Properties predicted by machine learning.

- Hf-Au-Pd compound Hf2AuPd (Fm-3m): ML-r²SCAN+rVV10 predicted band gap 0.00 eV
- Sc-Pt-Ag compound Sc8PtAg2 (C2/m): ML-DFT-r2SCAN predicted band gap 0.00 eV
- Zr-Au-Zn compound Zr6AuZn5 (Immm): ML-DFT-r2SCAN predicted band gap 0.00 eV
- TeIrBr7 (C222): ML-r²SCAN+rVV10 predicted band gap 1.46 eV